Calculated results with some random noise added

According to approximate HSE06, Bi on Si's site next to interstitial N in silicon has a complex binding energy for total charge +2 of 0.02 eV.
At the approximate r2SCAN level, O interstitial in W (Im-3m) (bcc) shows a diffusion barrier (in all three dimensions) of 0.03 eV.
According to approximate HSE06, a complex of Sn substituting for Ga and a N interstitial in wurtzite GaN (P63mc) has a +1/0 ionization level above the VBM of 1.92 eV.
At the approximate HSE06 level, Be on Al's site next to Si on Al's site in zinc-blende AlAs (F-43m) shows a binding energy for all-neutral constituents of 2.45 eV.